Crystal  Space group  Functional  Hole mass [m_e]
monoclinic Al2H16N8Sc  Pc  ML-r2SCAN+rVV10  6.6